Estimates, from a fitted model

Columns: ML-estimated formation enthalpy [eV/atom]; ML-estimated fusion temperature [K]
CoVO4 = -1.9 1453
Sc11Ti = -0.12 1533
Bi2Ta2O7F2 = -2.5 1372
NaBrO2F2 = -1.1 478
YNiB3 = -0.64 1991
K5SbO5 = -1.8 1146
Pnma LaCdO3 = -2.5 1806
La2ReO5 = -3.1 2189
GaCu2 = -0.10 899
trifluoroarsine (AsF3) = -2.2 299
Si3Sn = 0.03 1160
Tb3Si2Se8Br = -1.4 1392
I-4 Ni3As = -0.32 1222
Cs2As2P2O11 = -2.1 1042
V7Ni = -0.10 1665
NaTe = -0.8 820
Ba3Li4Zn3As13 = -0.64 1136
yttrium oxide nitrate (YO(NO3)) = -1.8 1192
P-6 NdRbF4 = -4.0 1231
P4/mmm CeSn2 = -0.68 1532
KZn2O2 = -1.6 1402
Tl(AgS)2 = -0.19 838
AuSi = -0.05 958
Dy3O4 = -3.8 2668
Sr3In3N5 = -0.52 1564
GaCo2Sb = -0.20 1284
LiNd2TaO6 = -3.4 2122
NaSrScSi2O7 = -3.3 1763
Au5Ir = 0.13 1268
Im-3m Re3P7 = -0.46 1953
Fe3C0.0439N1.0541 = -0.08 1330
FeKBr4O12 = -0.43 595